# Learned estimates of DFT results for real and hypothetical materials

- Cd4Be3Ti3S12Se (P-43n): ML-r2SCAN conduction-band effective mass 3.2 m₀
- Al2Te2S (P61): ML-r²SCAN+rVV10 conduction-band effective mass 0.53 m₀
- MgAu2(SO4)4 (Fdd2): ML-r2SCAN conduction-band effective mass 13.4 m₀
- Na4ZnAs2 (I4132): ML-r²SCAN+rVV10 conduction-band effective mass 0.201 m₀
- Li9GaGeO9 (Pna21): ML-r2SCAN conduction-band effective mass 0.89 m₀
- NdSc7O12 (I212121): ML-r2SCAN conduction-band effective mass 1.40 m₀
- Ba3AlGaO6 (I4/mmm): ML-r²SCAN, without spin-orbit coupling, over all directions conduction-band effective mass 0.45 m₀
- YScSnPtSe2O5 (P-1): ML-r2SCAN conduction-band effective mass 0.61 m₀
- NaSmO2 (R-3m): ML-r2SCAN conduction-band effective mass 0.72 m₀
- Ba3TiVO7 (I4mm): ML-r²SCAN+U conduction-band effective mass 2.01 m₀
- Dy2GeAl2O8 (Pbcn): ML-r2SCAN conduction-band effective mass 0.47 m₀
- KNaF2 (P63/mmc): ML-r2SCAN conduction-band effective mass 0.56 m₀